Estimates from a network trained on simulations for possibly hypothetical materials:

formula, symmetry, case, theory, ionization potential [eV]
SrNi2O3(001) surface, "Immm, #71", -, ML-r2SCAN, 2.7
Ba4Ca3Y2Hf6Te4S18, P-1, (2-10) surface, ML-r2SCAN+rVV10, 5.2